Surrogate-model predictions for known or invented materials (not calculations).

Calculations on C₁₈H₁₀F₂N₂ in P4/m, no. 83 with ML-r²SCAN with spin–orbit coupling yield a spin-splitting energy ΔE (VB) of 0.00 meV.
With ML-r²SCAN with spin–orbit coupling, we obtain for RbK2Cl3 in P-3m1 a spin-splitting energy ΔE (VB) of 0.00 meV.
With ML-r²SCAN with spin–orbit coupling, we obtain for AlGaS₃ in Cm, no. 8 a spin-splitting energy ΔE (VB) of 0.28 meV.
Calculations on CsTlGa2F8 in I-4 with ML-r²SCAN with spin–orbit coupling yield a spin-splitting energy ΔE (VB) of 3.03 meV.
Calculations on Ga₆La₄O₁₅ in Cm, no. 8 with ML-r²SCAN with spin–orbit coupling yield a spin-splitting energy ΔE (VB) of 2.24 meV.
With ML-r²SCAN with spin–orbit coupling, we obtain for CsPaAs₂O₈ in P3̄m1, no. 164 a spin-splitting energy ΔE (VB) of 0.00 meV.
With ML-r²SCAN with spin–orbit coupling, we obtain for Cs2RbLaBr6 in P21/c a spin-splitting energy ΔE (VB) of 0.00 meV.
Calculations on InH₃Sr₃O₆ in R3̄c, no. 167 with ML-r²SCAN with spin–orbit coupling yield a spin-splitting energy ΔE (VB) of 0.00 meV.
Calculations on BeRaOS in Pbca, no. 61 with ML-r²SCAN with spin–orbit coupling yield a spin-splitting energy ΔE (VB) of 0.00 meV.
Calculations on GaKRb₂F₆ in Fm3̄m, no. 225 with ML-r²SCAN with spin–orbit coupling yield a spin-splitting energy ΔE (VB) of 0.00 meV.
With ML-r²SCAN with spin–orbit coupling, we obtain for C11H11N5O7 in P4/ncc a spin-splitting energy ΔE (VB) of 0.00 meV.
Calculations on Ce₂Sr₂Se₅ in Ima2, no. 46 with ML-r²SCAN with spin–orbit coupling yield a spin-splitting energy ΔE (VB) of 6.08 meV.
Calculations on C₁₁H₁₁Br₂NSb₅ in C2/m, no. 12 with ML-r²SCAN with spin–orbit coupling yield a spin-splitting energy ΔE (VB) of 0.00 meV.
Calculations on selenium oxydifluoride in Pca2₁, no. 29 with ML-r²SCAN with spin–orbit coupling yield a spin-splitting energy ΔE (VB) of 0.40 meV.
With ML-r²SCAN with spin–orbit coupling, we obtain for KTiO(VO4) in Pnna a spin-splitting energy ΔE (VB) of 0.00 meV.
With ML-r²SCAN with spin–orbit coupling, we obtain for C₁₈H₁₉N in C2, no. 5 a spin-splitting energy ΔE (VB) of 0.01 meV.